Estimated by a model fitted to DFT

Compound	Method	Remark	Work of separation [J m-2]
Nb2AlC(0001) (P63/mmc) deposited on Rb2PtC2(10-10) (P-3m1)	ML-estimated r2SCAN+rVV10	this method failed a lab check: work of separation	0.52
P6/mmm LaCu2(10-11) on P4/nmm TaMoN(001)	ML-estimated r2SCAN+rVV10	-	1.74
Sr(111)/B-ended MgB2(0001)	ML-estimated r2SCAN+rVV10	this method has passed no lab check, and failed one on pairs that react	3.09
ZrTe(10-11) (P-6m2) deposited on Ba2Nb5O9(001) (P4/mmm)	ML-estimated r2SCAN+rVV10	-	1.71